Machine-learning estimates, not calculations

[surrogate HSE06] wurtzite GaN, interstitial C next to interstitial N: charge-neutral pair binding energy = 2.25 eV
[estimated HSE06] Hf0.5Zr0.5O2 in hafnia's polar orthorhombic form, with Hf and Zr in alternate (001) planes, W_Hf substitutional defect in the first coordination shell of Lu at a site normally held by Hf: pair binding energy (Lu_Hf(-1) + W_Hf(-4) → Lu_Hf–W_Hf(-5)) = -0.37 eV
[surrogate HSE06] wurtzite AlN in P63mc, nearest-neighbour configuration of Sn on the Al sublattice and Ti occupying one Al site: fixed-charge binding energy (q = -1) = 0.7 eV
[surrogate HSE06] rutile (TiO2), interstitial N beside a F atom occupying an O site: Fermi-level-dependent binding energy at the host's own trapped hole's level = -0.04 eV
[surrogate hybrid DFT (HSE06)] sapphire (alumina), interstitial vanadium atom complexed with a substitutional titanium impurity at the aluminum site: Eb (positive means attraction) for Ti(Al)^0 + vanadium(i)^2+ -> (Ti(Al)–vanadium(i))^2+ = 0.52 eV
[estimated HSE06] beta-Si3N4, Ag_Si-Mg_Si complex: binding energy when E_F lies at mid-gap = -1.29 eV
[estimated HSE06] rutile SnO2, B on the Sn site next to Be substituting for Sn: fixed-charge binding energy for B_Sn(0) + Be_Sn(0) → B_Sn–Be_Sn(0) = 1.36 eV
[ML-predicted HSE06] diamond, nearest-neighbour pair of N on the C sublattice and the Cl_C substitutional defect: binding energy (positive if they attract) (Cl_C(+1) + N_C(+1) → Cl_C–N_C(+2)) = 1.89 eV
[surrogate HSE06] rhombohedral LaAlO3 in R-3c, vacancy of La next to a vacancy of La: charge-neutral pair binding energy = 1.4 eV
[ML-predicted HSE06] 3C-SiC, tellurium atom occupying a silicon site next to a vacant silicon site: binding energy (attraction positive) for Te_Si(+2) + v_Si(-1) + e⁻ → Te_Si–v_Si(0) = 2.16 eV
[estimated HSE06] h-BN in P63/mmc, Ta at a site normally held by B directly beside one Ba atom in place of a host B atom: fixed-charge binding energy for Ba_B(-1) + Ta_B(+1) → Ba_B–Ta_B(0) = 1.82 eV
[estimated HSE06] Si2N2O in Cmc21, C_Si substitution beside As on the N site: energy lowering upon pairing, As_N(0) + C_Si(0) → As_N–C_Si(0) = 1.46 eV
[ML-predicted HSE06] 2H-WSe2, nearest-neighbour pair of Ge substituting for W and the Cu-on-W substitution: complex binding energy, Cu_W(0) + Ge_W(0) → Cu_W–Ge_W(0) = 0.27 eV
[ML-estimated HSE06] zinc-blende GaAs, one Te atom in place of a host As atom directly beside the P_Ga substitutional defect: binding energy of the +1 complex = 0.62 eV
[ML-HSE06] ceria (CeO2) in Fm-3m, Ta_Ce-O_i pair: binding energy (positive if they attract) (Ta_Ce(0) + O_i(-2) → Ta_Ce–O_i(-2)) = 0.73 eV
[ML-HSE06] zircon (ZrSiO4), P on Si's site next to Zn on Zr's site: binding energy for P_Si(-1) + Zn_Zr(-2) → P_Si–Zn_Zr(-3) = -0.05 eV
[ML-HSE06] cubic GaP, 1NN complex of one Se atom in place of a host P atom with the La_Ga substitutional defect: energy lowering upon pairing, La_Ga(0) + Se_P(+1) → La_Ga–Se_P(+1) = 0.13 eV
[ML-HSE06] monoclinic ZrO2, Ga on Zr's site next to W on Zr's site: binding energy (positive if they attract) (between neutral defects) = 3.14 eV
[ML-predicted HSE06] α-quartz SiO2, F_O-S_O complex: energy gain upon F_O(-1) + S_O(0) → F_O–S_O(-1) = 0.72 eV
[ML-estimated HSE06] HfO2 in Pca21, Sc on Hf's site next to Sn on Hf's site: binding energy in the neutral charge state = 0.08 eV
[surrogate HSE06] rock-salt MgO, Mg vacancy beside a F_O substitution: pair binding energy for a Fermi level at the valence band's top = 0.25 eV
[ML-estimated HSE06] wurtzite BeO in P63mc, H_i defect paired with the N_i defect at nearest-neighbour distance: energy gain upon H_i(-1) + N_i(-3) → H_i–N_i(-4) = -0.64 eV
[ML-predicted HSE06] hexagonal La2O3 in P-3m1, In on La's site next to Sr on La's site: association energy for In_La(0) + Sr_La(+1) → In_La–Sr_La(+1) = 0.53 eV
[ML-predicted HSE06] fluorite CaF2, vacancy on the Ca site next to an extra, interstitial Cr atom: binding energy (positive if they attract) (v_Ca(-2) + Cr_i(+3) → v_Ca–Cr_i(+1)) = 4.07 eV